Machine-learning estimates, not calculations

HfO2 (space group Pca21), nitrogen at the oxygen position neighboring scandium at the hafnium position
functional: ML-estimated DFT-HSE06
binding energy of the complex (positive means attraction) for (N_O–Sc_Hf)[+] from N_O[2+] + Sc_Hf[-]: 0.7 eV

diamond cubic Si, copper at an interstitial site neighboring sodium at an interstitial site
functional: ML-DFT-HSE06
binding energy of the complex (positive means attraction) for E_F at the CBM: 0.37 eV

wurtzite AlN (space group P63mc), iron at the aluminum position neighboring chlorine at an interstitial site
functional: ML-estimated DFT-HSE06
binding energy of the complex (positive means attraction) for neutral defects: 1.24 eV

ordered Hf0.5Zr0.5O2 (space group Pc), magnesium at the zirconium position neighboring the zirconium vacancy, ordered alloy structure
functional: ML-DFT-HSE06
remark: shallow levels aren't counted
transition level ε(0/-) measured from the VBM: 1.41 eV

alpha-Al2O3 (space group R-3c), Be on Al's site next to O on Al's site
functional: ML-DFT-HSE06
binding energy of the complex (positive means attraction) for E_F at the CBM: -0.59 eV

SiC (space group P63mc), As migration by the vacancy mechanism, 4H, on Si's site, paired with a vacancy of Si, charge +2
functional: estimated DFT-r2SCAN
migration barrier: 6.14 eV